At the ML-r²SCAN level, LiCa2PbS3Br [Pmmm] shows a Young's modulus of elasticity of 69 GPa.
According to ML-r²SCAN, Ca2Mn3CuP4 [Fmmm] has an imaginary part of the dielectric constant due to interband transitions at 1 eV of 9.9.
At the ML-r²SCAN level, Mg3Sc9NbAu2 [R3m] shows an imaginary part of the relative permittivity at 633 nm of 17.8.
At the ML-r²SCAN+U level, H8K4N3O12PSe4 [P2_1/c, No. 14] (temp. 300 K) shows a c-axis phonon thermal conductivity kph of 0.75 W/m-K.
According to ML-r²SCAN, Mn2Tb [Fd-3m, No. 227] has a crystallographic density Dx of 7.70 g cm⁻³.
At the ML-r²SCAN level, Al2CaO4 [Fd-3m, No. 227] shows a specific heat at constant volume at 298 K of 0.781 kJ/(kg K).
At the ML-r²SCAN + SOC level, CdK2O8W2 [P-1, No. 2] shows a conduction-electron spin splitting of 0.0 meV.
At the ML-r²SCAN level, MoY [Pm-3m, No. 221] shows a magnitude of the spin polarization at the Fermi level of 3.6 %.
According to ML-HSE06, interstitial Ga in Ga2P4Sr3 [C2/c, No. 15] (remark: further charges may be stable) has an acceptor level (0/−1) below Ec of 0.39 eV.
At the ML-r²SCAN+rVV10 level, GdTlGe3Se6S2 [R-3m] shows a vibrational free energy F_vib at T = 298 K of -41 meV atom⁻¹.
At the ML-r²SCAN + SOC level, PtF4 [I4/mmm] shows a linear spin-splitting coefficient of the conduction band of 0.0000 eV Å.
According to ML-r²SCAN, In2O8SnTe [Cmmm, No. 65] has an electron effective mass me* along the c direction of 0.211 mₑ.
According to ML-r²SCAN, Cu4Mn9Rh8Zn3 [P4/mmm, No. 123] has an elastic stiffness constant C44 of 109.5 GPa.
At the ML-r²SCAN level, Pt3Ti4W [I4/mmm, No. 139] shows an rms Fermi velocity ⟨v_F²⟩^(1/2) of 3.11 ×10⁵ m/s.
According to ML-r²SCAN, Ag7Ga2Ge2Mg [Cmmm, No. 65] has an average interband ε₂ between 800 and 2500 nm of 49.6.
According to ML-r²SCAN, Cu2F8NaYb [I422, No. 97] has a total magnetic moment per atom of 0.097 Bohr magnetons per atom.